formula  space group  method  volume [Å^3/atom]
Ca₁₆HgNi₁₅O₄₈  R3  ML-B3LYP  11.3
B₇Ge₈S₃  Pmm2  ML-DFT-r2SCAN  15.5
DyO(BrO₃)  Pcca  ML-r²SCANh  14.1
PtIn₃₁Te₁₆Se₃₂  Cm  ML-r²SCAN+rVV10  33.4
RbNaBa₂Cl₆  C2/c  ML-r²SCAN+rVV10  31.7
Ca2NbN3  C2/c  ML-DFT-r2SCAN  14.2
TaPd23Sn12Te12  R3  ML-DFT-r2SCAN  21.3
Ba₂ZrPtO₆  Fm3̄m  ML-r²SCAN+U  14.0
C14K12N2O6Zn  P-1  ML-r²SCAN+rVV10  17.7
KMgScSe₃  P2₁/m  ML-r²SCAN+rVV10  26.5
KLi₆SbO₆  R3̄m  ML-DFT-r2SCAN  9.98
SbHg2InSe4  I-4  ML-DFT-HSE06  31.7